Rh6In5Cu in Immm was studied in ML-r²SCAN, where its reflectance (633 nm) equals 54 %.

GaPt2S6 in C2/m, monoclinic was studied in ML-r²SCAN+rVV10, where its reflectance (633 nm) equals 34 %.

Sr2Au4ZnGe3 in Cmc21, orthorhombic was studied in ML-r²SCAN, where its reflectance (633 nm) equals 55 %.

Within ML-r²SCAN, Y2CuSn2Bi in P63/mmc, hexagonal is found to have a reflectance (633 nm) of 55 %.

HfNbTe in P4/nmm, tetragonal was studied in ML-r²SCAN+rVV10, where its reflectance (633 nm) equals 43 %.

Sr4PtIr in P4/mmm, tetragonal was studied in ML-r²SCAN, where its reflectance (633 nm) equals 56 %.

Within ML-r²SCAN, OsSe2 (osmium diselenide) in C2/m, monoclinic is found to have a reflectance (633 nm) of 43 %.

TaCo2Cu in Pmmn, orthorhombic was studied in ML-r²SCAN, where its reflectance (633 nm) equals 57 %.

Within ML-r²SCAN, ScCu6Au in P4/mmm, tetragonal is found to have a reflectance (633 nm) of 57 %.

TiMn7Co16Si8 in Fm-3m, cubic was studied in ML-r²SCAN, where its reflectance (633 nm) equals 41 %.

Within ML-r²SCAN, Ba7PdAu4 in Cm, monoclinic is found to have a reflectance (633 nm) of 60 %.

Within ML-r²SCAN, Zr2Ga12Ag3As4Se3 in C2/m, monoclinic is found to have a reflectance (633 nm) of 52 %.

Within ML-r²SCAN, Mn2Ir2Al in I4/mmm, tetragonal is found to have a reflectance (633 nm) of 54 %.

Within ML-r²SCAN, Y2Al20ZnNi9 in I-4m2 is found to have a reflectance (633 nm) of 51 %.

Zn4Ag5 in P63/mcm, hexagonal was studied in ML-r²SCAN, where its reflectance (633 nm) equals 77 %.

PRhIrSn in P-6, hexagonal was studied in ML-r²SCAN, where its reflectance (633 nm) equals 49 %.

Nb3VTa4 in P4/mmm, tetragonal was studied in ML-r²SCAN, where its reflectance (633 nm) equals 54 %.

Within ML-r²SCAN, Li2ScTe3 in P-3m1, trigonal is found to have a reflectance (633 nm) of 20 %.

Within ML-r²SCAN, Sc4TcAg3 in P4/mmm, tetragonal is found to have a reflectance (633 nm) of 48 %.

Within ML-r²SCAN, Pt8SiMg2 in C2/m, monoclinic is found to have a reflectance (633 nm) of 62 %.

Within ML-r²SCAN, Al15ZnIn4 in P4/mmm, tetragonal is found to have a reflectance (633 nm) of 88 %.

Within ML-r²SCAN, Zr13Zn6Cu3Pt4 in Pm is found to have a reflectance (633 nm) of 56 %.

Tl5Fe2Co3H5Pd10 in Pmmm, orthorhombic was studied in ML-r²SCAN, where its reflectance (633 nm) equals 59 %.

TmNa3 in Pm-3m, cubic was studied in ML-r²SCAN, where its reflectance (633 nm) equals 76 %.